Compound	Space group	Case	Functional	Result
La2MgHfO6	P-42m	at 300 K	ML-r2SCAN	isotopically pure lattice thermal conductivity 3.5 W m-1 K-1
Zn₃Ca₃Sb₄	Cm, no. 8	calculated at 300 K	ML-r2SCAN	isotopically pure lattice thermal conductivity 1.09 W m-1 K-1
CoSr₂SeO₆	P2₁/c, no. 14	calculated at 300 K	ML-r2SCAN+U	isotopically pure lattice thermal conductivity 2.93 W m-1 K-1
C15H11Cl2NO2	P4/mmm	at 300 K	ML-r2SCAN	isotopically pure lattice thermal conductivity 1.56 W m-1 K-1
TiYOF₅	P1̄, no. 2	calculated at 300 K	ML-r2SCAN+U	isotopically pure lattice thermal conductivity 2.41 W m-1 K-1
Na₂B₂S₅	Pnma, no. 62	calculated at 300 K	ML-r2SCAN	isotopically pure lattice thermal conductivity 0.62 W m-1 K-1
YPaS4	C2/m	at 300 K	ML-r2SCAN+rVV10	isotopically pure lattice thermal conductivity 8.0 W m-1 K-1
AgZnHfO₄H	Pc, no. 7	calculated at 300 K	ML-r2SCAN	isotopically pure lattice thermal conductivity 2.27 W m-1 K-1
V₂Al₂O₇	C2/c, no. 15	calculated at 300 K	ML-r2SCAN	isotopically pure lattice thermal conductivity 4.9 W m-1 K-1
tricobalt tetrasulfide	Fd3̄m, no. 227	-	ML-r2SCAN+rVV10	average LTC at room temperature excluding isotope scattering, from r2SCAN Boltzmann transport calculations 37 W m-1 K-1
Cr₄InAgSe₈	F4̄3m, no. 216	calculated at 300 K	ML-r2SCAN	isotopically pure lattice thermal conductivity 5.6 W m-1 K-1
Li2Mo2O7	Cmce	-	ML-r2SCAN	average LTC at room temperature excluding isotope scattering, from r2SCAN Boltzmann transport calculations 2.50 W m-1 K-1
Cs2CrInTe2Se2	C2/c	-	ML-r2SCAN	average LTC at room temperature excluding isotope scattering, from r2SCAN Boltzmann transport calculations 0.55 W m-1 K-1
nichromite (nickel chromite)	-	calculated at 300 K	ML-r2SCAN+U	isotopically pure lattice thermal conductivity 37 W m-1 K-1
CdCu₂GeSeS₃	P1, no. 1	-	ML-r2SCAN	average LTC at room temperature excluding isotope scattering, from r2SCAN Boltzmann transport calculations 4.1 W m-1 K-1
MgSiO₃·2H₂O	P2₁/c, no. 14	calculated at 300 K	ML-r2SCAN	isotopically pure lattice thermal conductivity 6.5 W m-1 K-1
ordered Cs₂Te₀.₈Se₀.₂	I4/m, no. 87	calculated at 300 K	ML-r2SCAN	isotopically pure lattice thermal conductivity 0.52 W m-1 K-1
ZnBe₃PoTe₃	P2₁, no. 4	-	ML-r2SCAN	average LTC at room temperature excluding isotope scattering, from r2SCAN Boltzmann transport calculations 19.2 W m-1 K-1
SnAl₂CdSb₄	I4̄2m, no. 121	calculated at 300 K	ML-r2SCAN+rVV10	isotopically pure lattice thermal conductivity 10.8 W m-1 K-1
Na₂B₄SbAsO₁₂	Cc, no. 9	calculated at 300 K	ML-r2SCAN	isotopically pure lattice thermal conductivity 1.89 W m-1 K-1
Ca4Zr3ScHSe10O	P21/c	-	ML-r2SCAN	average LTC at room temperature excluding isotope scattering, from r2SCAN Boltzmann transport calculations 1.30 W m-1 K-1
NiY₆Si₂S₁₄	P3, no. 143	calculated at 300 K	ML-r2SCAN+rVV10	isotopically pure lattice thermal conductivity 1.81 W m-1 K-1
Hf₂GaKO₆	Fm3̄, no. 202	calculated at 300 K	ML-r2SCAN	isotopically pure lattice thermal conductivity 5.7 W m-1 K-1
Sr₆Y₉Al₈Sb₁₂Au₁₅	P1, no. 1	temperature: 300	ML-r2SCAN+rVV10	average LTC at room temperature excluding isotope scattering, from r2SCAN Boltzmann transport calculations 1.26 W m-1 K-1
AuCuAl2Se4	I-42m	at 300 K	ML-r2SCAN+rVV10	isotopically pure lattice thermal conductivity 0.94 W m-1 K-1
AlB₇Te₈O₃₆	C2/c, no. 15	-	ML-r2SCAN+rVV10	average LTC at room temperature excluding isotope scattering, from r2SCAN Boltzmann transport calculations 8.6 W m-1 K-1
KGaGeO4	I-4	at 300 K	ML-r2SCAN	isotopically pure lattice thermal conductivity 3.06 W m-1 K-1
MgBeSn2P4	I-4	-	ML-r2SCAN	average LTC at room temperature excluding isotope scattering, from r2SCAN Boltzmann transport calculations 23.2 W m-1 K-1
Cr₃PbO₈	C2/m, no. 12	calculated at 300 K	ML-r2SCAN+U	isotopically pure lattice thermal conductivity 2.14 W m-1 K-1
Ra2SrPoO6	R-3	temperature: 300	ML-r2SCAN	average LTC at room temperature excluding isotope scattering, from r2SCAN Boltzmann transport calculations 0.82 W m-1 K-1
Cs4Ni2PdF12	Fmmm	at 300 K	ML-r2SCAN+U	isotopically pure lattice thermal conductivity 0.90 W m-1 K-1
magnesium ferrite	C2/m, no. 12	calculated at 300 K	ML-r2SCAN+U	isotopically pure lattice thermal conductivity 16.3 W m-1 K-1